According to ML-HSE06 + SOC, an In0.75Al0.1875Ga0.0625As/Al0.5Ga0.5As0.9375Sb0.0625 heterostructure, pseudomorphic on AlAs0.5625P0.4375(001) (remark: this method failed a lab check) has a conduction band discontinuity ΔE_c (positive if higher in Al0.5Ga0.5As0.9375Sb0.0625) of 0.6 eV.

According to ML-HSE06 + SOC, an In0.8125Ga0.1875As0.1875P0.8125/MgSTe (43.75% Te) heterostructure, pseudomorphic on InP(110) (remark: this method failed a lab check) has a conduction band discontinuity ΔE_c (positive if higher in MgS0.5625Te0.4375) of 1.0 eV.